Machine-learning estimates for materials that may not exist (not simulated directly).

AlF3 (10-14) (R-3c)/KAgO (110) (I4/mmm) stack by ML-r2SCAN+rVV10 with HSE06 band edges => valence offset (film less substrate) -6.33 eV